Estimated by a model fitted to DFT

When R-3m B6P(10-11) on R-3m RbSmSe2(10-14) is calculated with ML-estimated r²SCAN+rVV10, the interface separation energy is 1.16 J/m².